Estimates, from a fitted model

# ML-estimated highest Γ-point phonon frequency [meV]; ML-estimated energy of formation [eV per atom]; ML-estimated Debye temperature [K]; ML-estimated atomic volume Ω [Å³]
O7ScTeV = 119 -2.3 400 14.09
CeIrSb2 = 23.7 -0.9 230 23.7
SrBi2 = 14.6 -0.67 150 33.4
TaRu2Si2 (I4/mmm) = 61.6 -0.61 330 13.94
Mn0.74Fe0.26CO3 = 182 -1.7 500 10.41
YAlGa0.5Si0.5 = 47.7 -0.68 400 20.2
Pb2CuWO6 = 111 -1.6 250 14.02
SrNdO4 (I41/amd) = 96.7 -2.7 360 15.00
Cu3HgS3Cl = 45.6 -0.37 210 19.34
Nd2CaGe2O8 = 99.3 -3.0 410 13.87
RbTa(PO4)2 = 155 -2.7 330 15.46
Rb3AlSb2 = 41.3 -0.54 140 40.1
EuZn2Ga2 (I4/mmm) = 25.7 -0.44 260 20.1
KVSF4 = 91.4 -2.6 260 16.51
Rb2MnAs2 = 37.5 -0.53 170 31.9
Si0.8Al0.2H0.016O1.972 = 157 -3.2 580 13.77
VInTe4 (I41/amd) = 34.7 -0.32 150 29.7
HClO2 = 289 -0.21 210 13.66
NbZn3RuW3O16 = 116 -2.1 390 11.49
AlAgS4Zn2 = 55.3 -1.0 310 20.3